Estimates, from a fitted model

# ML-estimated mean atomic volume [Å³]; ML-estimated Hill shear modulus [GPa]; ML-estimated thermal conductivity [W m⁻¹ K⁻¹]; ML-estimated maximum zone-centre phonon frequency [cm⁻¹]
GeH₈Si₄Cl₂O₂ | 15.53 7.2 1.99 2400
Cs2Li2Hg2I4Cl2O (Pc) | 33.6 6.2 0.272 540
Dy₃HO₁₀Si₃ | 11.86 67 2.68 1500
Zr₂Ni₂Se | 16.57 55 6.2 270
Na2Dy4Ag4S9 | 21.7 27.0 0.94 300
Ti₃Rh | 15.68 20.1 10.3 300
AgSi₅O₄N₂H₅ | 12.79 17.7 2.32 2500
VZn₂BrO₇ | 13.82 21.3 1.50 960